crystal, theory, remark, formation energy [eV/atom]
amorphous (PbO)₀.₅₇₁(TiO₂)₀.₄₀₈(Bi₂O₃)₀.₀₂, ML-r²SCAN+rVV10, a learned potential made the glass, -2.28